Machine-learning estimates, not calculations

The Br_Se-Cl_i complex in zinc-blende ZnSe (F-43m) was studied in estimated HSE06, where its binding energy (positive if they attract) (between neutral defects) equals 2.31 eV.
Interstitial Ni adjacent to interstitial vanadium in diamond cubic silicon (Fd-3m) was studied in surrogate HSE06, where its Eb for EF at midgap (positive if bound) equals 0.33 eV.